At the ML-r2SCAN level, BaSc2Al4Ga6 (I4/m) shows a ΔEf of -0.4 eV/atom.
According to an ML model of a dielectric-dependent hybrid + SOC, the interface of BaHf0.75Ti0.25O3 with YGa0.25Lu0.75O3 on a (001) SrZr0.5Hf0.5O3 substrate (remark: this method failed a lab check) has an electron barrier from BaHf0.75Ti0.25O3 into YGa0.25Lu0.75O3 of 1.8 eV.